Machine-learning estimates for known or invented materials.

ML-r2SCAN+U shifted to the HSE06 gap gives rhombohedral TiSc₂MnO₆ (space group #146) an onset of direct absorption at 1 per μm of 3.62 eV.
ML-r2SCAN shifted to the HSE06 gap with spin–orbit coupling predicts that Pb3FeCl8 (space group R-3m) has an onset of direct absorption at 1 per μm of 3.49 eV.
ML-r2SCAN+rVV10 shifted to the HSE06 gap predicts that orthorhombic Mg₉K₆Te₈S₄ (space group #62) has an onset of direct absorption at 1 per μm of 3.50 eV.
ML-r2SCAN shifted to the HSE06 gap gives monoclinic Ca₂SiBr₈ (space group #12) an onset of direct absorption at 1 per μm of 4.13 eV.
ML-r2SCAN+U shifted to the HSE06 gap gives orthorhombic Ni₂Ca₃O₅ (space group #71) an onset of direct absorption at 1 per μm of 3.55 eV.
ML-r2SCAN+rVV10 shifted to the HSE06 gap predicts that monoclinic C₁₂H₉BrN₄O₃ (space group #9) has an onset of direct absorption at 1 per μm of 3.05 eV.
ML-r2SCAN+rVV10 shifted to the HSE06 gap gives Ba2GeGd4Se10 (space group P42/mbc) an onset of direct absorption at 1 per μm of 2.11 eV.
ML-r2SCAN shifted to the HSE06 gap predicts that triclinic BTeO₅ (space group #1) has an onset of direct absorption at 1 per μm of 3.47 eV.
ML-r2SCAN shifted to the HSE06 gap predicts that orthorhombic Zr₂SrO₅ (space group #65) has an onset of direct absorption at 1 per μm of 5.39 eV.
ML-r2SCAN+U shifted to the HSE06 gap predicts that PbTeF6 (space group R-3) has an onset of direct absorption at 1 per μm of 5.06 eV.
ML-r2SCAN+rVV10 shifted to the HSE06 gap predicts that Ba2CaAl2P4 (space group C2/m) has an onset of direct absorption at 1 per μm of 1.47 eV.
ML-r2SCAN shifted to the HSE06 gap gives cubic CuAcRb₂F₆ (space group #225) an onset of direct absorption at 1 per μm of 4.12 eV.
ML-r2SCAN+U shifted to the HSE06 gap predicts that Ac2NiOsS8 (space group P-1) has an onset of direct absorption at 1 per μm of 1.36 eV.
ML-r2SCAN+rVV10 shifted to the HSE06 gap gives KAlBr6 (space group P1) an onset of direct absorption at 1 per μm of 3.39 eV.
ML-r2SCAN+rVV10 shifted to the HSE06 gap gives orthorhombic TiK₂Se₃ (space group #63) an onset of direct absorption at 1 per μm of 1.50 eV.
ML-r2SCAN+rVV10 shifted to the HSE06 gap predicts that monoclinic CaGeS₂ (space group #12) has an onset of direct absorption at 1 per μm of 1.31 eV.
ML-r2SCAN shifted to the HSE06 gap predicts that triclinic Sc₆Bi₁₇YO₃₆ (space group #1) has an onset of direct absorption at 1 per μm of 3.70 eV.
ML-r2SCAN shifted to the HSE06 gap gives monoclinic CuSr₃Sb₂O₉ (space group #12) an onset of direct absorption at 1 per μm of 2.76 eV.
ML-r2SCAN+U shifted to the HSE06 gap gives orthorhombic Ni₂Cu₄K₂TeO₈ (space group #17) an onset of direct absorption at 1 per μm of 2.62 eV.
ML-r2SCAN shifted to the HSE06 gap predicts that monoclinic AcS₂H₂Br (space group #11) has an onset of direct absorption at 1 per μm of 4.61 eV.
ML-r2SCAN+U shifted to the HSE06 gap predicts that orthorhombic GaLaFr₂F₈ (space group #65) has an onset of direct absorption at 1 per μm of 8.16 eV.
ML-r2SCAN+U shifted to the HSE06 gap gives MnGeO4 (space group P2/c) an onset of direct absorption at 1 per μm of 3.12 eV.
ML-r2SCAN+rVV10 shifted to the HSE06 gap predicts that monoclinic F₆H₈O₆ (space group #4) has an onset of direct absorption at 1 per μm of 5.06 eV.
ML-r2SCAN+rVV10 shifted to the HSE06 gap predicts that rhombohedral Bi₂MgK₄ (space group #166) has an onset of direct absorption at 1 per μm of 1.20 eV.